Estimates, from a fitted model

# ML-estimated atomic volume [Å³ per atom]
LiPH<sub>4</sub>CSO<sub>2</sub> 12.44
Sr<sub>8</sub>H<sub>5</sub>FO<sub>4</sub> 18.09
H<sub>2</sub>C<sub>6</sub>IBr<sub>2</sub>Cl<sub>3</sub>O (P2<sub>1</sub>/c) 18.91
NaW<sub>2</sub>O<sub>8</sub> 14.13
TmHMoO<sub>5</sub> (P2<sub>1</sub>/c) 11.98
PrIrBrO<sub>4</sub> 16.05
NaH<sub>4</sub>AuCl<sub>4</sub>O<sub>2</sub> 16.60
SrHfSb<sub>2</sub> 29.4
Sb<sub>7</sub>PdPt<sub>3</sub> 22.1
GeH<sub>10</sub>Cl<sub>4</sub>O<sub>5</sub> 12.63
Mg<sub>0.975</sub>Ga<sub>0.016</sub>GeO<sub>3.001</sub> 9.80
Tb<sub>2</sub>B<sub>5</sub>H<sub>7</sub>C<sub>4</sub>O<sub>14</sub> 10.85
Sr2GdC2O6F3 12.67
AsH<sub>7</sub>N<sub>2</sub>O<sub>3</sub> (P2<sub>1</sub>/c) 9.10
ordered Ca<sub>0.5</sub>Ba<sub>2.5</sub>Sb<sub>2</sub> 40.8
CdH<sub>8</sub>Si<sub>2</sub>O<sub>2</sub>I<sub>2</sub>N<sub>4</sub> 14.34